| Compound | Symmetry | Theory | Remark | Result |
|---|---|---|---|---|
| Al5Ni6Zn | Cmmm, no. 65 | ML-r2SCAN, from the Fermi surface | - | directionally averaged Drude plasma energy 6.57 eV |
| junction between In0.375Ga0.625As and Zn0.5625Mg0.4375S0.25Se0.75 on InP(001) | - | ML-HSE06 + SOC | this method failed a lab check | VBO (first layer − the second layer) 1.30 eV |